## Ba₆Sn₄Sb₂Pd in P4̄2₁m, tetragonal
ML-DFT (r2SCAN) results
εs: 22.5

## NaBS2O8 in C2/c
ML-DFT (r2SCAN) results
εs: 5.08

## Na₂CoCr₄O₁₄·2H₂O in P1̄, triclinic
ML-r2SCAN+U and HSE06 results
εs: 6.6

## Bi₂Ca₂Sr₂Te in I4/mmm, tetragonal
ML-r2SCAN and r2SCAN+rVV10 results
εs: 27.3

## C₅H₉NO₂PbS in P2₁, monoclinic
ML-r2SCAN and r2SCAN+rVV10 results
εs: 7.0

## Na₂Po₂ in P6̄2m, hexagonal
ML-DFT (r2SCAN) results
εs: 16.1

## C₁₄H₈N₂O₆Np in P1̄, triclinic
ML-r2SCAN and r2SCAN+rVV10 results
εs: 4.97

## Hg₃CaAs₆O₁₈Br₂ in P1, triclinic
ML-r2SCAN+rVV10 and HSE06 results
εs: 10.6

## Ta₃Ti₂CoO₁₂ in Cmm2, orthorhombic
ML-hybrid DFT (HSE06) results
εs: 48.9

## NaTaO₅N in Pnma, orthorhombic
ML-r2SCAN+U and HSE06 results
εs: 10.8

## FeGeF₇ in C222₁, orthorhombic
ML-r2SCAN+U, with HSE06's ε∞ results
εs: 7.2

## ZnRb₃H₅ in I4/mcm, tetragonal
ML-DFT (r2SCAN) results
εs: 8.0

## Pt₃Cd₂O₈ in C2/m, monoclinic
ML-r2SCAN+U and HSE06 results
εs: 9.5

## LiGaTe2 in I-42d
ML-r2SCANh results
εs: 8.6

## Sn9Ge10C5O36 in C2/c
ML-DFT (r2SCAN) results
εs: 14.2

## Al₂Cd₃SeS₅ in R3, rhombohedral
ML-DFT (r2SCAN) results
εs: 8.2

## AgScSe2 in R3m
ML-r2SCAN and r2SCAN+rVV10 results
εs: 18.0

## Ca₆Ge₄Ir₃O₂₀ in I4₁/a, tetragonal
ML-DFT (r2SCAN) results
εs: 17.0

## TiZrCuO₅ in P1̄, triclinic
ML-DFT (r2SCAN) results
εs: 23.5

## NdAl2GaO6 in R-3
ML-DFT (r2SCAN) results
εs: 17.2

## tuite (tricalcium phosphate)
ML-DFT (r2SCAN) results
εs: 21.6

## CdTe₂ in Pa3̄, cubic
ML-r2SCAN and r2SCAN+rVV10 results
εs: 21.3

## Rb₄TmHW₂O₉ in P2₁/c, monoclinic
ML-r2SCAN and r2SCAN+rVV10 results
εs: 9.3

## Al₄GeTe₄ in I4̄, tetragonal
ML-HSEsol results
εs: 10.0

## Sc₃GdO₆ in P2₁2₁2₁, orthorhombic
ML-DFT (r2SCAN) results
εs: 20.5

## FeLaCaSbO₆ in P1, triclinic
ML-r2SCAN+U, with HSE06's ε∞ results
εs: 18.0

## Sc3Al5O12 in P4
ML-DFT (r2SCAN) results
εs: 14.6

## calcium selenide in Pnma, orthorhombic
ML-DFT (r2SCAN) results
εs: 12.5

## CdCu₂SiTe₃S in Cm, monoclinic
ML-DFT (r2SCAN) results
εs: 12.2

## Mo₃RbCl₉ in P3̄, trigonal
ML-r2SCAN+U and HSE06 results
εs: 5.93

## SnNaRbO₃ in C2/c, monoclinic
ML-DFT (r2SCAN) results
εs: 8.3

## copper gallium sulfide in Ibam, orthorhombic
ML-HSEsol results
εs: 8.8